ML estimates for materials that may not exist (not calculations).

ML-r2SCAN meta-GGA run on orthorhombic Ac2Ti2O7 (Cmc2_1), (010) face finished: ionization potential = 6.62 eV
ML-r2SCAN+rVV10 run on SbAlSe3 (P21/c), (010) surface finished: ionization potential = 5.79 eV
ML-r2SCAN+rVV10 run on BaZn2P2 (P-3m1), (10-11) surface finished: ionization potential = 3.51 eV
ML-r2SCAN+rVV10 run on tetragonal Al3SbP2 (I-4m2), (100) face finished: ionization potential = 5.46 eV